Machine-learning estimates, not calculations

MgO [Fm-3m], Sn migration by the vacancy mechanism, rock-salt, on Mg's site, paired with a vacancy of Mg, charge -2 by surrogate DFT (r2SCAN) => migration barrier 2.36 eV
ZrO2 [P21/c], Au migration by the interstitial mechanism, monoclinic, charge +2 by ML-estimated DFT (r2SCAN) => migration barrier 3.16 eV
GaN [P63mc], Li migration by the vacancy mechanism, wurtzite, on Ga's site, paired with a vacancy of Ga, charge -5 by ML-DFT (r2SCAN) => migration barrier 1.88 eV
zinc-blende aluminum arsenide, O_i migration, net charge 0 by surrogate hybrid DFT (HSE06) => migration barrier 2.23 eV